Estimates, from a fitted model

For each compound: ML-estimated formation enthalpy [eV/atom]; ML-estimated highest phonon frequency [cm^-1]
LiBrO3 is -0.74, 820
Yb4Nb6O21 is -3.30, 850
Ge5H7 is 0.15, 1900
KVSeO6 is -1.69, 1000
H2FeO4 is -0.87, 2400
ZnTe2O5 is -1.31, 760
Si0.09Ge0.91 is -0.04, 400
NaTe is -0.80, 190
K2MgO2 is -2.03, 500
Sr3P2 is -1.20, 240
Al1.7Au0.3Nb is -0.45, 440
Zr0.7Ni0.3B2 (P6/mmm) is -0.83, 860
Ti2Sb (P-62m) is -0.57, 300
Ti0.7Hf0.3H2 is -0.48, 1500
Bi6Cu3BrO10 is -1.11, 630
HfP2O7 is -2.98, 1300
LiClO3 is -0.78, 1000
K2CeBr5 is -2.16, 190
CoH2 is 0.03, 1300
NdHoAs2O8 is -2.68, 890
P2Te3 is 0.04, 330
NaKO is -1.36, 310
HoCr4Al8 is -0.26, 390
EuAl is -0.41, 220
ErCd2 is -0.37, 150
TaV2Te4 is -0.51, 250
K2O5 is -0.82, 1200
Sn3Se2S7 is -0.44, 400
Tm0.08Dy0.92H5C4SN2O7 is -1.19, 3100
Na4SiS4 is -1.32, 540
EuMo2 is 0.09, 240
Gd2PS2I5 is -1.27, 380